Estimates, from a fitted model

Columns: ML-estimated forbidden gap [electronvolts]; ML-estimated enthalpy of formation [eV/atom]; ML-estimated compression modulus [GPa]
Mo0.9W0.1Te2, 0.85, -0.29, 38
SrTi0.57Zr0.43O3 (Pm-3m), 3.34, -3.54, 160
Ge2InTe4, 0.66, -0.24, 29
Cu0.8K1.2ZnSnSe4, 1.46, -0.78, 28
Cs2RbBiCl6, 3.34, -1.79, 15
Zn0.9Mn0.1Te, 2.29, -0.57, 48
RbNb3Se2O12, 3.46, -2.15, 57
Bi0.08ISb0.92Te, 1.06, -0.20, 22
ScCuSr0.02Ca0.03O2, 3.94, -2.67, 140
Mg0.1Ga1.9O3, 5.08, -2.30, 190
SnSb2O7, 3.32, -1.65, 160
Eu2BiGaS5, 1.64, -1.47, 48
tetragonal CuH4Si2 (I4_1/acd, tetragonal), 2.50, 0.05, 28
triclinic Y2Pb4O7 (P-1, triclinic), 2.84, -2.14, 44
Ba4InAg0.98Li0.02Se6, 2.30, -1.69, 42
Sb1.99Cr0.01Te3, 0.26, -0.12, 35